# ML estimates for possibly hypothetical materials (not calculations)

[ML-r2SCAN] W2Cr2Mn intermetallic in #115: predicted band gap Eg = 0.0 eV
[ML-r2SCAN] O19 Sb4 Sr8 Zn1 in #2: predicted band gap Eg = 3.0 eV
[ML-r2SCAN+rVV10] K2Yb7 intermetallic in #164: predicted band gap Eg = 0.0 eV
[ML-r2SCAN] Ta2As (tantalum arsenide) in #69: predicted band gap Eg = 0.0 eV